crystal  space group  system  method  result
Mn<sub>13</sub>H<sub>13</sub>ClN<sub>2</sub>OSe  P-1  -  ML-r2SCAN+rVV10  valence-band separation E<sub>v1</sub> − E<sub>v2</sub> 0.043 eV
BaAgZnO3  P1  -  ML-r2SCAN shifted to the HSE06 gap  Δn(λ → ∞) 1.11
ErCrCo4  Pbam  -  ML-r²SCAN  modulus of hydrostatic compression 132 GPa
barium erbium niobium oxide Ba2ErNbO6  I4/m  at a temperature of 300 K  ML-r²SCAN  median lifetime of heat-carrying phonons 0.98 ps